Surrogate-model predictions

{"compound": "zinc blende cadmium telluride", "system": "lithium–strontium complex (Liᵢ–Sr_Cd)", "method": "ML-predicted hybrid DFT (HSE06)", "Eb (isolated defects minus complex) for Fermi level at the valence band maximum [eV]": 0.1}
{"compound": "zinc blende Si₀.₅Ge₀.₅", "space_group": "F-43m, No. 216", "system": "sodium–iodine complex (Naᵢ–I_Si), an ordered alloy", "method": "estimated hybrid DFT (HSE06)", "Eb (isolated defects minus complex) for neutral defects [eV]": 0.8}
{"compound": "orthorhombic Si₂N₂O (disilicon dinitride oxide)", "space_group": "Cmc2₁, No. 36", "system": "zinc–chlorine complex (Zn_Si–Cl_N)", "method": "ML-predicted hybrid DFT (HSE06)", "Eb (isolated defects minus complex) for neutral defects [eV]": 7.75}
{"compound": "bixbyite indium(III) oxide", "system": "oxygen–magnesium complex (Oᵢ–Mg_In)", "method": "ML-predicted hybrid DFT (HSE06)", "Eb (isolated defects minus complex) for Mg_In (q = -1) + Oᵢ (q = 0) → (Mg_In-Oᵢ) (q = -1) [eV]": 0.45}
{"compound": "diamond cubic silicon", "system": "copper–platinum complex (Cuᵢ–Pt_Si)", "method": "ML-hybrid DFT (HSE06)", "Eb (isolated defects minus complex) for Pt_Si (q = 0) + Cuᵢ (q = +1) → (Pt_Si-Cuᵢ) (q = +1) [eV]": 0.49}
{"compound": "diamond-cubic germanium", "system": "fluorine–aluminum complex (F_Ge–Al_Ge)", "method": "estimated hybrid DFT (HSE06)", "Eb (isolated defects minus complex) for neutral defects [eV]": 1.97}
{"compound": "CuAu-I ordered In₀.₅Ga₀.₅As", "system": "tin–phosphorus complex (Sn_Ga–P_As), an ordered alloy", "method": "ML-estimated hybrid DFT (HSE06)", "Eb (isolated defects minus complex) for P_As (q = 0) + Sn_Ga (q = +1) → (P_As-Sn_Ga) (q = +1) [eV]": 0.03}
{"compound": "rutile germania", "space_group": "P4₂/mnm, No. 136", "system": "chlorine–carbon complex (Clᵢ–C_O)", "method": "ML-estimated hybrid DFT (HSE06)", "Eb (isolated defects minus complex) for C_O (q = 0) + Clᵢ (q = +1) → (C_O-Clᵢ) (q = +1) [eV]": 1.75}
{"compound": "α-quartz silicon dioxide", "system": "silicon–sodium complex (Siᵢ–Na_Si)", "method": "ML-hybrid DFT (HSE06)", "Eb (isolated defects minus complex) for Na_Si (q = 0) + Siᵢ (q = +2) → (Na_Si-Siᵢ) (q = +2) [eV]": 4.83}
{"compound": "4H-silicon carbide", "system": "copper–sodium complex (Cuᵢ–Na_Si)", "method": "estimated hybrid DFT (HSE06)", "Eb (isolated defects minus complex) for Na_Si (q = -2) + Cuᵢ (q = +1) → (Na_Si-Cuᵢ) (q = -1) [eV]": 1.97}
{"compound": "ferroelectric orthorhombic hafnia", "system": "titanium–lithium complex (Ti_Hf–Li_Hf)", "method": "ML-predicted hybrid DFT (HSE06)", "Eb (isolated defects minus complex) for neutral defects [eV]": 0.39}
{"compound": "2H-tungsten disulphide", "system": "complex of vanadium at an interstitial site and hydrogen at an interstitial site", "method": "ML-predicted hybrid DFT (HSE06)", "Eb (isolated defects minus complex) for Hᵢ (q = 0) + vanadiumᵢ (q = +1) → (Hᵢ-vanadiumᵢ) (q = +1) [eV]": 1.55}
{"compound": "hexagonal lanthana", "system": "zirconium–fluorine complex (Zr_La–F_O)", "method": "ML-predicted hybrid DFT (HSE06)", "Eb (isolated defects minus complex) for neutral defects [eV]": 0.58}
{"compound": "monoclinic ordered Hf₀.₅Zr₀.₅O₂", "space_group": "Pc, No. 7", "system": "manganese–zinc complex (Mnᵢ–Zn_Hf), an ordered alloy", "method": "ML-estimated hybrid DFT (HSE06)", "Eb (isolated defects minus complex) for Zn_Hf (q = 0) + Mnᵢ (q = +4) → (Zn_Hf-Mnᵢ) (q = +4) [eV]": 2.76}
{"compound": "monoclinic zirconium dioxide", "space_group": "P2₁/c, No. 14", "system": "sulfur–indium complex (S_O–In_Zr)", "method": "surrogate hybrid DFT (HSE06)", "Eb (isolated defects minus complex) for neutral defects [eV]": 1.62}
{"compound": "cubic yttria", "system": "selenium–cadmium complex (Se_O–Cd_Y)", "method": "ML-hybrid DFT (HSE06)", "Eb (isolated defects minus complex) for neutral defects [eV]": 1.76}
{"compound": "zinc blende gallium(III) phosphide", "space_group": "F-43m, No. 216", "system": "gallium–tin complex (Gaᵢ–Sn_Ga)", "method": "surrogate hybrid DFT (HSE06)", "Eb (isolated defects minus complex) for neutral defects [eV]": 0.86}
{"compound": "rutile stannic oxide", "system": "potassium–tellurium complex (Kᵢ–Te_O)", "method": "estimated hybrid DFT (HSE06)", "Eb (isolated defects minus complex) for Te_O (q = +2) + Kᵢ (q = +1) → (Te_O-Kᵢ) (q = +3) [eV]": -0.34}
{"compound": "zincblende GaAs", "space_group": "#216", "system": "hafnium substituting for gallium neighboring bromine substituting for arsenic", "method": "ML-hybrid DFT (HSE06)", "Eb (isolated defects minus complex) for Fermi level in the middle of the gap [eV]": -0.4}
{"compound": "B4 zinc(II) oxide", "system": "zinc–lanthanum complex (Znᵢ–La_Zn)", "method": "ML-estimated hybrid DFT (HSE06)", "Eb (isolated defects minus complex) for La_Zn (q = +1) + Znᵢ (q = +2) → (La_Zn-Znᵢ) (q = +3) [eV]": -0.86}
{"compound": "cubic scandia", "space_group": "Ia-3, No. 206", "system": "iron–phosphorus complex (Feᵢ–P_O)", "method": "ML-predicted hybrid DFT (HSE06)", "Eb (isolated defects minus complex) for neutral defects [eV]": 2.42}
{"compound": "HfSiO4", "space_group": "I41/amd", "system": "Y on Hf's site next to a vacancy of Si", "method": "estimated hybrid DFT (HSE06)", "Eb (isolated defects minus complex) for Y_Hf (q = -1) + v_Si (q = +2) → (Y_Hf-v_Si) (q = +1) [eV]": 1.22}
{"compound": "wurtzite aluminum nitride", "system": "gallium–arsenic complex (Ga_Al–As_Al)", "method": "ML-hybrid DFT (HSE06)", "Eb (isolated defects minus complex) for neutral defects [eV]": 0.05}
{"compound": "zinc blende indium(III) phosphide", "space_group": "F-43m, No. 216", "system": "potassium–vacancy complex (Kᵢ–v_P)", "method": "ML-hybrid DFT (HSE06)", "Eb (isolated defects minus complex) for v_P (q = +1) + Kᵢ (q = +1) → (v_P-Kᵢ) (q = +2) [eV]": 0.16}